amorphous SiO₂/HfO₂ interface with 3.6×10¹⁴ boron atoms per cm² added as an oxide layer by ML-DFT (r2SCAN) (remark: a learned potential made the glass; this method failed a lab check; the HfO2 is largely crystalline) => V_th shift -0.14 V